Estimated by a model fitted to DFT

Crystal; Symmetry; Case; Functional; Charge-conserving binding energy for W_Hf(-3) + Y_Hf(-1) → W_Hf–Y_Hf(-4) [eV]
o-HfO2; Pca21; complex of substitutional W on the Hf sublattice and an Y_Hf substitution; surrogate HSE06; -0.26